- kotoite-type Mg3(BO3)2, Si incorporated on the B sublattice, under the most favorable growth conditions for the defect: ML-r²SCAN with HSE06 band edges (remark: further charges may be stable) defect formation energy E^f for a mid-gap Fermi level 1.66 eV